Zr3ZnIn2 (space group P4/mmm, #123) was studied in ML-r2SCAN, where its formation energy from the elements equals -0.4 eV/atom.

Within ML-r2SCAN, the (101) facet of BeSiAs2 (space group I-42d, #122) is found to have a surface energy of 1.1 J/m^2.

monolayer PtTe2 on RuAl(110) was studied in ML-r²SCAN+rVV10, where its unrelaxed work of adhesion equals 1.9 J/m^2.

The (10-11) surface of Hg3Se2 (space group R32) was studied in an ML model of the study of adsorption in HSE06+D4 (starting from r²SCAN's structures), where its C* adsorption energy ΔE_ads (hybrid DFT, HSE06+D4) equals 4.8 eV.

Within ML-HSE06, the (10-1) facet of LaY3Fe2Mo6N18 (space group P1, #1) (from the bulk band edges) is found to have an ionization potential of 5.5 eV.

Ba2Cu5Si2 (space group C2/m, #12) was studied in ML-r2SCAN, where its G equals 25 GPa.

amorphous Si57W37B6 oxynitride with 64% N was studied in ML-r²SCAN+rVV10 (remark: a learned potential made the glass), where its ρ equals 5.4 g/cc.

amorphous Mg–Al–Zn–O (20.7 at.% Mg, 15.7 at.% Al, 9.7 at.% Zn and 53.9 at.% O) was studied in ML-r2SCAN (remark: a learned potential made the glass), where its ε(0) equals 10.

Within ML-r2SCAN, SrIn2Ge2 (space group P-3m1) is found to have a G of 29 GPa.

Within ML-r²SCAN+U+rVV10, RbBaHg2Br8 (space group P-1, #2) is found to have an effective mass (holes) of 5 m_e.

Within ML-r²SCAN+rVV10, the (110) facet of dicalcium magnesium disilicate (Ca2MgSi2O7) (space group C2/c, #15) is found to have an ionization potential of 6.5 eV.

Within ML-r²SCAN with HSE06 band edges, Fe on In's site in ZrAuIn (space group F-43m) (remark: further charges may be stable) is found to have a (0/+) CTL above the VBM of 0.2 eV.

Ra3Sr4O7 (space group P21) was studied in ML-HSE06 (remark: without LO-TO splitting), where its highest Γ-point phonon frequency equals 464 cm^-1.

Within ML-r²SCAN with HSE06 band edges, the RuO2/AlN (10-10) contact (remark: this method failed a lab check) is found to have an n-type SBH of 3.7 eV.

Mg0.0625Zn0.9375O/Al0.5625Ga0.4375N on GaN(0001) was studied in ML-HSE06 + spin-orbit coupling (remark: this method failed a lab check), where its VBO (Mg0.0625Zn0.9375O relative to Al0.5625Ga0.4375N) equals 0.4 eV.

A single niobium impurity atom in fcc aluminium was studied in ML-r2SCAN, where its solution energy relative to the elemental solute equals -1.1 eV.

Within ML-r²SCAN and r²SCAN+rVV10, Cs2CuGaAt6 (space group Cm, #8) is found to have an ε(0) of 8.

Within ML-r2SCAN, amorphous NiGeB (atomic ratio Ni:Ge:B = 58:32:10) (remark: a learned potential made the glass) is found to have a ΔEf of -0.1 eV/atom.

Within ML-r2SCAN, Ti3Ir3Al2 (space group P4/mmm, #123) is found to have an intraband plasma frequency of 3.1 eV.

Within ML-r²SCAN+rVV10, Ta (100) [Im-3m] on top of ScAl3 (100) [Pm-3m] (remark: this method failed a lab check) is found to have a work of separation W_sep of 3.7 J/m^2.

AgInSe2 (110) [I-42d] on a Sb2Te3 (0001) [R-3m] substrate was studied in ML-r²SCAN+rVV10 with HSE06 band edges, where its VBO (AgInSe2 relative to Sb2Te3) equals -0.6 eV.

Within ML-r2SCAN, the RuSi3/a-HfO2 interface (remark: a learned potential made the glass) is found to have an unrelaxed W_sep of 1.8 J/m^2.

Within ML-r2SCAN, Zr3Ag3In2Al (space group Imm2) is found to have a G of 51 GPa.

Within ML-r2SCAN, the ScSe/6H-SiC (0001) contact is found to have an areal energy density of the interface of 1.4 J/m^2.

Within ML-r2SCAN, Sr2ZnCoO2S2 (space group P3m1, #156) is found to have an average electron effective mass of 7 m_e.

Ca4Te3 (space group R-3m, #166) was studied in ML-r²SCAN+rVV10, where its bulk modulus equals 33 GPa.

Within ML-r²SCAN+D3, amorphous GeAsSbTe (atomic ratio Ge:As:Sb:Te = 48:29:9:14) (remark: a learned potential made the glass) is found to have a formation energy E_f of 0.0 eV/atom.

Within ML-r²SCAN with HSE06 band edges, the Br_O defect in Zn5CaO6 (space group C2/m, #12) (remark: further charges may be stable) is found to have a (0/+) CTL above the VBM of 3.1 eV.

Within ML-r²SCAN with HSE06's shift, amorphous Ge19W74S7 (remark: a learned potential made the glass; this method failed a lab check) is found to have a predicted optical gap E_opt from Tauc extrapolation of 2.7 eV.

The (101) facet of KCdSb (space group Pnma, #62) was studied in ML-r²SCAN+rVV10, where its surface energy equals 0.4 J/m^2.

Within ML-r²SCAN+rVV10, the (01-15) facet of NaHoTe2 (space group R-3m, #166) (remark: 4f levels left out) is found to have an ionization potential of 5.0 eV.

Within ML-r2SCAN, Ba2GdPaO6 (space group Fm-3m) is found to have a predicted VBM–CBM gap of 3.6 eV.